The following values are all machine-learning estimates of the named functional's results, rather than calculations or measurements. Some random noise has been added.

Next is the Os (hcp)/Si(111) interface with an extra silver atom between lattice sites (remark: an idealized interface), where ML-r²SCAN puts the segregation energy (energy change on moving the dopant from inside the semiconductor to its most stable interface site) at about -2.0 eV.
Checked the ML-r²SCAN dopant segregation energy (best interface site relative to the semiconductor interior, negative if the interface is preferred) for one phosphorus atom in place of a host Si atom at the Pd2B/Si(001) interface (remark: an idealized interface) and got about -0.51 eV.
Using ML-r²SCAN, we find that the energy of segregation (dopant at the optimal interface site minus dopant in the semiconductor) for the LaGe/Si(111) interface with the zinc-on-Si substitution (remark: an idealized interface) is -1.2 eV.
We report the ML-HSE trapping energy (energy released when the neutral cluster binds one more neutral interstitial) for a single chlorine interstitial added to the GaV cluster in diamond cubic Si (Fd-3m, cubic) as 4.1 eV.
Modelling Ba(110) on tungsten carbide-structured MoC(10-10) with oxygen at a dose of 1.1e15 cm^-2 trapped beneath the film (remark: this method has passed no lab check, and failed one on pairs that react) with ML-r2SCAN+rVV10, one finds that the relaxed work of separation (cost per unit area of detaching the film, with the impurity on the more favourable face) is 1.02 J/m².
The relaxed adhesion energy (work per area to split the interface, minimized over which surface keeps the impurity) for Pb(001) on lithium niobate-structured LiNbO3(11-20) with 7.3 atoms/nm² of chlorine trapped beneath the film (remark: this method failed a lab check: a work of adhesion's change between two substrates), according to ML-r2SCAN+rVV10, is 0.4 J/m².
Result for an extra lithium atom between lattice sites at the interface of Si(001) with an overlayer of HfIr3 (relaxed from COD 1522740) (remark: an idealized interface), ML-r²SCAN level, segregation energy (negative when the best interface site is more stable than a site inside the semiconductor): -1.2 eV.
Applied to molybdenum at an interstitial site at the interface that SiGe(001) forms with ScSi (remark: an idealized interface), ML-r²SCAN gives the dopant segregation energy (best interface site relative to the semiconductor interior, negative if the interface is preferred) as -2.6 eV.
The ML-HSE number for the binding energy Eb for neutral defects (> 0 is attractive) of a nearest-neighbor Br_Ge–Sᵢ pair in α-germanium is about 2.39 eV.
We consider Be_Ge-F_Ge in α-Ge, for which the ML-HSE binding energy of the complex (neutral pair from neutral constituents, positive if bound) is 1.60 eV.
